Estimates, from a fitted model

Columns: ML-estimated total thermal conductivity [W/(m K)]; ML-estimated Debye characteristic temperature [kelvins]; ML-estimated highest optical phonon frequency [wavenumbers]; ML-estimated formation energy [eV/atom]; ML-estimated bulk modulus B [GPa]
La1 Ni4 P12 | 7.9, 540, 460, -0.53, 130
Sb2Te2S7 | 1.10, 198, 377, -0.14, 25
O6 Sr3 Tl2 | 1.73, 302, 550, -2.09, 100
orthorhombic Sn0.98Rb0.02S [Pnma, orthorhombic] | 1.35, 220, 280, -0.55, 35
Bi5 Gd3 O12 | 1.51, 282, 642, -2.23, 75
orthorhombic Ag2 Ge1 Se4 Sr1 [I222, orthorhombic] | 0.52, 174, 273, -0.76, 40
Ba2Zr6NiS3N8 | 3.00, 422, 713, -1.72, 130
MgSiN2Yb0.0192Tm0.0008O0.03 | 18.8, 868, 1000, -1.42, 180
Ca2 O6 Pr1 Sb1 | 2.46, 483, 705, -2.99, 140
Ag1 S8 Sc5 | 2.73, 334, 381, -1.91, 80
Fe2 Ge3 Mg3 S12 | 1.67, 332, 429, -0.88, 51
Br1 Ni1 Si1 | 15.4, 253, 461, -0.56, 36
BaBe1.6Cd0.4N2 | 3.00, 391, 995, -0.91, 90
Zr6Te2Os | 11.5, 289, 230, -0.72, 120
Cd1 Ga2 Ge1 S6 | 1.49, 274, 422, -0.80, 42
Na3YbC3O9 | 3.00, 412, 1530, -2.21, 58
Ba0.73Sr0.27SnO3 | 3.93, 517, 735, -2.59, 170
Cu3NbS3.56Se0.44 | 2.89, 288, 436, -0.70, 45
Br6 C4 Co1 | 2.00, 128, 1251, -0.01, 10
Cr2 O7 Pb4 | 1.82, 243, 666, -1.60, 51
Ca15 Pt7 Sb1 Tm1 | 8.3, 210, 216, -0.82, 50
Er1 Ru1 Sb1 | 10.9, 266, 219, -0.77, 120
Al1 Ge6 N9 | 20.2, 635, 942, -0.38, 190
Li4.27Ag0.1Ga0.89Sn0.24Se4 | 1.64, 263, 411, -1.17, 33